Surrogate-model predictions for known or invented materials (not calculations):

According to ML-r²SCAN+rVV10, GeTeSe glass (atomic ratio Ge:Te:Se = 21:58:21) (remark: a learned potential made the glass) has a formation energy of 0.00 eV/atom.